This document contains no calculations or measurements, only machine-learned estimates of what each named method would give. Some random noise has been added.

Entry for the Ni(001)/zinc blende-type SiC(110) interface after the addition of Mg at 12.1 atoms per nm² (remark: not checked against measurements): ML-r2SCAN relaxed separation work = 2.3 J/m2.
In this work, the relaxed separation energy per unit area for the Tl(0001)-on-scheelite-type BaWO4(001) interface carrying C at 10.3 atoms per nm² (remark: this method failed a lab check: a work of adhesion's change between two substrates) at the ML-r2SCAN+rVV10 level is about 0.2 J/m².
We consider the Zn(0001)-on-W2C(101) (ζ-Fe2N structure) interface carrying F impurities at 8.2e14 cm⁻² (remark: this method has passed no lab check, and failed one on pairs that react), for which the ML-r2SCAN+rVV10 work of separation (relaxed separated slabs minus the joined interface, per unit area, with the impurity on its preferred side) is about 0.7 J/m².
The interfacial work of separation (both surfaces relaxed, impurity retained by the one that binds it more strongly) that ML-r2SCAN assigns to Co(0001) on zircon-type ZrSiO4(100) with a sheet density of 7.6e14 Mg atoms per cm² where the two meet (remark: not checked against measurements) is 0.90 J/m².
Entry for the Co(0001)-on-N-ended δ-MoN-type MoN(11-20) interface carrying a sheet density of 6.3e14 O atoms per cm² (remark: this method has passed no lab check, and failed one on pairs that react): ML-r2SCAN+rVV10 relaxed separation work = 1.0 J/m².
Entry for an overlayer of Ca(111) on rock salt-type TiN(110) with N at 0.38 monolayer coverage at the buried interface (remark: this method has passed no lab check, and failed one on pairs that react): ML-r2SCAN+rVV10 relaxed separation energy per unit area = about 2.9 J/m2.
Estimated interfacial work of separation for the Cu(001)/TaN-ended Ta2N(-12-11) (ε-Fe2N structure) interface with C at a coverage of 0.69 ML (remark: not checked against measurements) (ML-r2SCAN): about 1.1 J/m2.
Our ML-r2SCAN+rVV10 estimate of the relaxed film-substrate work of separation for B-ended ScB2(11-21) (aluminium diboride structure) covered first with 7.2 Cl atoms per square nanometre and then with Mg(0001) (remark: this method has passed no lab check, and failed one on pairs that react) is 2.0 J/m2.
The ML-r2SCAN+rVV10 functional places the relaxed separation work for Ti-ended tetragonal perovskite-type PbTiO3(100) covered first with C at 9.2 atoms per nm² and then with Co(0001) (remark: this method failed a lab check: a work of adhesion's change between two substrates) at about 1.0 J/m².
For B-ended CuAl2-type Mo2B(001) covered first with S at a dose of 1.1e15 cm^-2 and then with Cu(111) (remark: this method has passed no lab check, and failed one on pairs that react), ML-r2SCAN+rVV10 gives the impurity-modified work of separation as 1.5 J/m².
What does ML-r2SCAN+rVV10 give for the relaxed work of separation (impurity left on the energetically preferred surface) of an overlayer of Cu(001) on V-ended V2AlC(0001) (211 MAX structure) with C at a coverage of 1/4 ML at the buried interface (remark: this method has passed no lab check, and failed one on pairs that react)? about 4.19 J/m2.
Modelling Sb(0001) on matlockite-type LaOBr(001) with 7.3 atoms of O per square nanometre between them (remark: not checked against measurements) with ML-r2SCAN, one finds that the impurity-modified work of separation is 0.1 J/m2.
We report the ML-r2SCAN+rVV10 relaxed film-substrate work of separation for a film of Sr(111) on W-ended WC(0001) (tungsten carbide structure) with an amount of Cl equivalent to 1.00 ML at the interface (remark: this method has passed no lab check, and failed one on pairs that react) as 1.9 J/m².
The predicted interfacial work of separation (both surfaces relaxed, impurity retained by the one that binds it more strongly) for the Nb(110)/ζ-Fe2N-type Mo2C(111) interface after the addition of C impurities at 1.1e15 cm⁻² (remark: not checked against measurements), using ML-r2SCAN, is 2.65 J/m².
